# A fitted model's guesses

tetragonal Ti5PtIr4 (space group P4/mmm) | ML-r2SCAN | incompressibility 231 GPa
Ag2MgSnS4 (space group I-4), Mg on Sn's site, in the growth that favours it most | ML-r2SCAN with HSE06 band edges (remark: further charges may be stable) | formation energy (EF = Eg/2) 1.8 eV
AlAs/Al0.875Ga0.125As0.9375P0.0625 grown on GaAs(001) | ML-HSE06 with spin–orbit coupling (remark: this method failed a lab check) | valence band offset ΔEv (positive if lower in Al0.875Ga0.125As0.9375P0.0625) 0.0 eV
cubic Be3ZnO4 (space group P-43m) | ML-r2SCAN+rVV10 | shear modulus of elasticity 115 GPa
Hg3CdS4 (space group I-42m), F on S's site | ML-r2SCAN+rVV10 with HSE06 band edges (remark: further charges may be stable) | (+/0) charge transition level above the VBM 0.8 eV
orthorhombic K2S3(1 0 1) (space group Pnma), from the bulk band edges | ML-HSE06 | ionization potential (IP) 4.3 eV
tetragonal Zn4GeAs2S3(0 0 1) (space group I-4m2) | ML-r2SCAN+rVV10 | surface formation energy 0.8 J m-2
KTa0.5Sb0.5O3/Sr0.5Ca0.5SnO3 on Sr0.5Pb0.5TiO3(001) | an ML model of a dielectric-dependent hybrid with spin–orbit coupling (remark: this method failed a lab check) | conduction band offset ΔEc (positive if lower in KTa0.5Sb0.5O3) -0.6 eV